# Surrogate-model predictions for real and hypothetical materials

When SrMgIr2Si (space group #26) is calculated with ML-r2SCAN, the bulk modulus divided by modulus of rigidity is 2.5.